Machine-learning estimates, not calculations

Pnnm CrB4(101) on Pm-3n Nb3Te(100) | estimated r2SCAN+rVV10 | W_sep 4.3 J m⁻²